All values below are estimates from a machine-learned model of what the named method would give, not calculations or measurements. Some random noise has been added.

We consider a complex of one vacancy and one Ge on adjoining lattice sites in Si with the F_i defect attached (remark: all defects neutral), for which the estimated HSE06 interstitial trapping energy is 2.61 eV.
What does estimated HSE06 give for the total binding energy (energy released on assembling the neutral cluster from isolated neutral defects) of the dopant-decorated vacancy B2Si2V in germanium? about 0.1 eV.
[estimated HSE06] The binding energy (separated minus paired, all defects neutral) for SiGe, ordered as zinc blende (the real alloy is random) with a single Pt interstitial sitting right next to one Sr atom in place of a host Ge atom is 2.93 eV.
Note that the estimated HSE06 overall cluster binding energy (all species neutral, positive when more stable than the fully separated parts) for a complex of one vacancy and three N on adjoining lattice sites in Ge (Fd-3m) is about 5.25 eV.
We consider a monovacancy with three Te and one C substituted in its first shell in silicon (remark: all defects neutral), for which the estimated HSE06 total cluster binding energy is 9.3 eV.
If estimated HSE06 is used for substitutional As on the Si site as a nearest neighbour of one Ti atom in an interstitial position in silicon, the resulting defect-pair binding energy (all species neutral, positive for attraction) is 0.9 eV.
Next is an interstitial Na atom captured by a vacancy in germanium (remark: all defects neutral), where estimated HSE06 puts the pairwise binding energy at 1.54 eV.
The entry for a single PIn2V defect in Si (remark: all defects neutral) records the estimated HSE06 cumulative binding energy as 5.06 eV.
The trap binding energy (last interstitial only, all species neutral, positive if trapped) obtained with estimated HSE06 for interstitial Fe added to a complex of one vacancy and four Bi on adjoining lattice sites in silicon is about 1.03 eV.
Based on estimated HSE06, the capture energy (drop in energy on adding one neutral interstitial to the neutral cluster) for a single Se4V defect in germanium with one Ti atom in an interstitial position attached is estimated at about 1.75 eV.
When the nearest-neighbour configuration of interstitial vanadium and a single Re atom replacing Ge in germanium is treated with estimated HSE06, the pairing energy (isolated neutral defects minus neutral pair, positive if bound) is 2.40 eV.
